Surrogate-model predictions

Formula, Method, Remark, Result
rhombohedral indium fluoride (01-12)/orthorhombic dicalcium germanide (001) stack, surrogate r2SCAN+rVV10, -, interface separation energy 2.21 J/m^2
hexagonal thulium(0001)/L10 platinum manganese (110) stack, surrogate r2SCAN+rVV10, -, interface separation energy 3.64 J/m^2
CsCl-type LiTl(110)/cubic Ta3Al2C(100) stack, surrogate r2SCAN+rVV10, -, interface separation energy 2.14 J/m^2
tetragonal Pt3Ge(101)/L12 ScRh3(100) stack, surrogate r2SCAN+rVV10, -, interface separation energy 3.97 J/m^2
bcc sodium(110)/rhombohedral NaInS2(10-11) stack, surrogate r2SCAN+rVV10, this method failed a lab check: work of separation, interface separation energy 0.74 J/m^2
ditungsten carbide (101) with a lead(111) overlayer, surrogate r2SCAN+rVV10, "this method has passed no lab check, and failed one on pairs that react", work of interfacial separation per unit area 2.18 J/m^2
hexagonal zirconium(0001)/cubic niobium-tin(100) stack, surrogate r2SCAN+rVV10, -, interface separation energy 3.68 J/m^2
hafnium disilicide (101) with a gold(111) overlayer, surrogate r2SCAN+rVV10, "this method has passed no lab check, and failed one on pairs that react", work of interfacial separation per unit area 2.5 J/m^2
CrB-type tantalum monoboride (001)/tetragonal titanium diantimonide (101) stack, surrogate r2SCAN+rVV10, -, interface separation energy 2.95 J/m^2
tetragonal Hf3Si2(110)/cubic zinc sulfide (111)A stack, surrogate r2SCAN+rVV10, this method failed a lab check: work of separation, interface separation energy 2.5 J/m^2
hexagonal Ta4AlC3(0001)/cubic ZrRh3(111) stack, surrogate r2SCAN+rVV10, -, interface separation energy 5.2 J/m^2
monoclinic lithium orthotantalate (001)/hexagonal aluminum nitride (10-10) stack, surrogate r2SCAN+rVV10, -, interface separation energy 1.85 J/m^2
cubic antiperovskite Ca3PN(110)/chalcopyrite silver indium telluride (110) stack, surrogate r2SCAN+rVV10, -, interface separation energy 1.23 J/m^2
WC-terminated ditungsten carbide (110) with a cerium(001) overlayer, surrogate r2SCAN+rVV10, "this method has passed no lab check, and failed one on pairs that react", work of interfacial separation per unit area 4.1 J/m^2
C2/m ZnV2O6(001) on Fm-3m HfO2(111), surrogate r2SCAN+rVV10, -, interface separation energy 0.94 J/m^2
tetragonal molybdenum disilicide (110)/cubic ZrRu(100) stack, surrogate r2SCAN+rVV10, -, interface separation energy 4.64 J/m^2